Values estimated by a neural network for real and hypothetical materials (not first-principles results).

Ag9 Al4 In1 La1 Pd5 [#156] / ML-r2SCAN / inverse volume compressibility: 109 GPa
Co3 Cu1 Ge2 [#191] / ML-r2SCAN / inverse volume compressibility: 163 GPa
Mg1 Pd5 Se1 [#123] / ML-r2SCAN / inverse volume compressibility: 141 GPa
Ru1 Ti4 [#87] / ML-r2SCAN / inverse volume compressibility: 145 GPa